Estimates for ideal, clean interfaces

film of Cr(110) on PdAs2(100) by estimated r2SCAN+rVV10 -> ideal work of separation 3.01 J/m^2
film of TiSb2(112) on HfIr3(100) by estimated r2SCAN+rVV10 -> ideal work of separation 3.97 J/m^2
Pnma MoO3(100) on P4/nmm SmSF(001) by estimated r2SCAN+rVV10 -> ideal work of separation 0.62 J/m^2
film of IrGe(001) on CuBr(110) by estimated r2SCAN+rVV10 (remark: this method failed a lab check: work of separation) -> ideal work of separation 0.97 J/m^2
Os(0001) coating on α-MoB-type WB(110) by estimated r2SCAN+rVV10 (remark: this method has passed no lab check, and failed one on pairs that react) -> ideal work of separation 4.68 J/m^2
Pm-3m TbZn(111) on R-3m MgAl2Se4(0001) by estimated r2SCAN+rVV10 (remark: this method failed a lab check: work of separation) -> ideal work of separation 1.15 J/m^2
Fm-3m Co2MnSn(111) on P63/mmc BaNiO3(10-10) by estimated r2SCAN+rVV10 (remark: this method failed a lab check: work of separation) -> ideal work of separation 2.14 J/m^2
Pm-3m LaSn3(100) on P4/nmm InBi(001) by estimated r2SCAN+rVV10 -> ideal work of separation 0.95 J/m^2
film of AlO2H(100) on GaSb(110) by estimated r2SCAN+rVV10 -> ideal work of separation 0.25 J/m^2
film of YFeO3(001) on trigonal Si3N4(10-10) by estimated r2SCAN+rVV10 -> ideal work of separation 4.63 J/m^2
film of ZrW2(111) on NbSi2(10-10) by estimated r2SCAN+rVV10 -> ideal work of separation 5.04 J/m^2
film of Pd2Si(0001) on PbTe(100) by estimated r2SCAN+rVV10 (remark: this method failed a lab check: work of separation) -> ideal work of separation 1.3 J/m^2
I-42d CuBS2(101) on Pbca HfO2(010) by estimated r2SCAN+rVV10 -> ideal work of separation 1.44 J/m^2
film of SrS2(001) on ZnSe2(100) by estimated r2SCAN+rVV10 -> ideal work of separation 0.65 J/m^2
R-3m CuRhO2(10-14) on I4/mmm XeF2(101) by estimated r2SCAN+rVV10 -> ideal work of separation 0.46 J/m^2
film of Nb3B2(110) on AgInS2(101) by estimated r2SCAN+rVV10 (remark: this method failed a lab check: work of separation) -> ideal work of separation 3 J/m^2
film of Cu2ZnGeSe4(001) on ZnGa2Se4(100) by estimated r2SCAN+rVV10 -> ideal work of separation 0.32 J/m^2
film of CuAu(110) on KZnF3(110) by estimated r2SCAN+rVV10 (remark: this method failed a lab check: work of separation) -> ideal work of separation 0.59 J/m^2
film of Nb(110) on Cu2HgSiS4(110) by estimated r2SCAN+rVV10 (remark: this method failed a lab check: work of separation) -> ideal work of separation 2.32 J/m^2
Sr(001) coating on CuAl2-type Ni2B(101) by estimated r2SCAN+rVV10 (remark: this method has passed no lab check, and failed one on pairs that react) -> ideal work of separation 2.34 J/m^2
film of Pt3Si(11-1) on Sn(100) by estimated r2SCAN+rVV10 -> ideal work of separation 2.46 J/m^2
Pm-3m LaPb3(111) on P6/mmm ThNi2(0001) by estimated r2SCAN+rVV10 -> ideal work of separation 2.64 J/m^2
Rh(111) coating on Al-ended 211 MAX-type Nb2AlC(0001) by estimated r2SCAN+rVV10 (remark: this method has passed no lab check, and failed one on pairs that react) -> ideal work of separation 5.19 J/m^2
Pnma NdScO3(100) on Pnma LaCrO3(100) by estimated r2SCAN+rVV10 -> ideal work of separation 3.22 J/m^2
film of Mo2B(211) on AuZn(100) by estimated r2SCAN+rVV10 -> ideal work of separation 3.15 J/m^2
film of Cu2CdSiTe4(103) on LaYO3(110) by estimated r2SCAN+rVV10 -> ideal work of separation 0.9 J/m^2
Ni(001) coating on anti-anatase-type Mo2N(101) by estimated r2SCAN+rVV10 (remark: this method has passed no lab check, and failed one on pairs that react) -> ideal work of separation 4.05 J/m^2
Pmmn Cu3Sn(001) on Pm-3m BaMoO3(110) by estimated r2SCAN+rVV10 -> ideal work of separation 0.76 J/m^2
film of VTc(110) on Cd(10-10) by estimated r2SCAN+rVV10 -> ideal work of separation 2.82 J/m^2
Fd-3m LaPt2(111) on R-3 NaBiO3(0001) by estimated r2SCAN+rVV10 (remark: this method failed a lab check: work of separation) -> ideal work of separation 3.45 J/m^2
film of TbZn(110) on Zr5Al3C(10-10) by estimated r2SCAN+rVV10 -> ideal work of separation 2.42 J/m^2
film of KMgF3(100) on PbI2(0001) [4H polytype] by estimated r2SCAN+rVV10 -> ideal work of separation 0.19 J/m^2